{"formula": "In2Ag2Se3S", "sg": "C2", "xc": "ML-HSE06 with spin-orbit coupling where it matters, averaged at 300 K", "direction-averaged hole mass from HSE06 [m_0]": 0.63}
{"formula": "Au2LiCsI8", "sg": "C2/m", "xc": "ML-r2SCAN+rVV10", "valence-band hole effective mass [m_0]": 1.12}
{"formula": "BiCs3O3", "sg": "P2_13", "xc": "ML-r2SCAN meta-GGA", "valence-band hole effective mass [m_0]": 12.9}
{"formula": "Tl2ScRbI7", "sg": "P-1", "xc": "ML-r2SCAN+rVV10", "valence-band hole effective mass [m_0]": 2.23}